Calculated results with some random noise added

CaF2 in Fm-3m, nearest-neighbor pair of an Y atom occupying a Ca site and a Na atom occupying a Ca site by approximate HSE06 (remark: the host may rearrange around Na_Ca–Y_Ca(-2); the host may rearrange around Y_Ca(-1)) -> stabilization energy of the pair in Na_Ca(-1) + Y_Ca(-1) → Na_Ca–Y_Ca(-2) -0.13 eV
m-HfO2, S on O's site next to interstitial N by approximate HSE06 (remark: S_O–N_i(0) can rearrange into a lower defect; S_O–N_i can rearrange into a lower defect; N_i can rearrange into a lower defect; a level of S_O–N_i may be missing) -> binding energy in the neutral charge state 0.45 eV